crystal; theory; unrelaxed work of separation W_sep [J m⁻²]
monolayer ZrNCl on Ti(0001); ML-r2SCAN+rVV10; 1.57
monolayer GaTe/TiC(100); ML-r2SCAN+rVV10; 0.36
monolayer InSe/NiTe2; ML-r2SCAN+rVV10; 0.27
monolayer ZrSe3/RuO2(110); ML-r2SCAN+rVV10; 0.57
monolayer InSe/PdTe2; ML-r2SCAN+rVV10; 0.28
monolayer MoTe2/Pd(111); ML-r2SCAN+rVV10; 1.59
monolayer Bi2Te3/Pt3Sn(111); ML-r2SCAN+rVV10; 1.13
monolayer WSSe (S side down) on In(001); ML-r2SCAN+rVV10; 0.39